Surrogate-model predictions

film of MgGeP$_{2}$(110) on HfSiO$_{4}$(101) by ML-predicted r2SCAN+rVV10 → work per unit area to separate the interface into two free surfaces 1.21 J/m2
film of Pb(111) on CuAu(001) by ML-predicted r2SCAN+rVV10 → work per unit area to separate the interface into two free surfaces 2.2 J/m2
film of RuB$_{2}$(001) on InGaSb$_{2}$(100) [zincblende (110)] by ML-predicted r2SCAN+rVV10 (remark: this method failed a lab check: work of separation) → work per unit area to separate the interface into two free surfaces 2.17 J/m2
I-42m Cu2CdSiTe4(103) on Immm Rb2PtS2(011) by ML-predicted r2SCAN+rVV10 → work per unit area to separate the interface into two free surfaces 0.54 J/m2